Surrogate-model predictions

According to estimated r2SCAN+rVV10, Cu3Au-type PaIr3 (110) deposited on orthorhombic LaYO3 (100) (remark: this method failed a lab check: work of separation) has a separation work of 2.72 J/m².